formula	space group	functional	birefringence
Hf6WO6N6	No. 148	ML-HSE06, on the structure from r²SCAN+U, of the electrons alone, at long wavelengths	0.106
K3Ta3O6(AcO3)2	No. 189	ML-r²SCANh, of the electrons alone, at long wavelengths	0.057
Na3AgO2	Ibam	ML-r2SCAN	0.067
Ba2Ag2Se3	No. 12	ML-HSE06	0.115
K2AgSb	Cmcm	ML-HSE06	0.509
CaZnW2O8	No. 141	ML-HSE06, of the electrons alone, at long wavelengths	0.046
C17H17N3Zn	C2/c	ML-r2SCAN	0.329
Sc2Cr8Co3O25	No. 145	ML-r²SCAN+U and HSE06	0.141
Mg2HgSe3	Cc	ML-r²SCAN and r²SCAN+rVV10	0.037
BTeBr	No. 160	ML-r²SCAN and r²SCAN+rVV10	0.618
Ta4Hg2Se4S7O13	No. 15	ML-r2SCAN	0.341
RbNaTiO3	No. 63	ML-HSE06	0.177